ML estimates for possibly hypothetical materials (not simulated directly).

Calculations on ordered Ba$_2$Al$_{3.5}$In$_{3.5}$P (P$\bar{3}$m1) with ML-r²SCAN yield an elastic constant (C13) of 27 GPa.